Approximate values from a learned model for real and hypothetical materials.

With ML-r2SCAN+rVV10, we obtain for a (130)-oriented surface of Ga$_2$Te$_2$S (Imm2) a VBM depth below vacuum of 5.95 eV.

Calculations on a (001)-oriented surface of TlAlSnO$_4$ (P2$_1$/c) with ML-r2SCAN yield a VBM depth below vacuum of 5.83 eV.

With ML-r2SCAN, we obtain for the (100) surface of Sr3Ca4Be5As2P6 (P-1) a VBM depth below vacuum of 3.81 eV.

With ML-r2SCAN+rVV10, we obtain for a (111)-oriented surface of CsAlTe$_2$ (C2/c) a VBM depth below vacuum of 4.58 eV.

Calculations on a (111)-oriented surface of GaB$_{26}$As$_{27}$ (C2) with ML-r2SCAN yield a VBM depth below vacuum of 5.14 eV.

With ML-r2SCAN, we obtain for a (10$\bar{1}$2)-oriented surface of Li$_2$MgO$_2$ (P$\bar{3}$m1) a VBM depth below vacuum of 4.53 eV.

With ML-r2SCAN, we obtain for a (100)-oriented surface of silver gallium diselenide (P2$_1$/c) a VBM depth below vacuum of 5.61 eV.

With ML-r2SCAN+rVV10, we obtain for a (001)-oriented surface of Na$_2$HgSnSe$_4$ (I$\bar{4}$2m) a VBM depth below vacuum of 4.77 eV.

With ML-r2SCAN+rVV10, we obtain for the (010) surface of Ba3GeI2 (Fddd) a VBM depth below vacuum of 2.58 eV.

Calculations on a (001)-oriented surface of Ba$_2$Sr$_2$La$_3$YIr$_4$O$_{18}$ (Pna2$_1$) with ML-r2SCAN yield a VBM depth below vacuum of 2.44 eV.

With ML-r2SCAN, we obtain for a (130)-oriented surface of CdThSe$_3$ (Cmcm) a VBM depth below vacuum of 5.27 eV.

Calculations on the (010) surface of Ba2CdSe3 (Cc) with ML-r2SCAN+rVV10 yield a VBM depth below vacuum of 4.58 eV.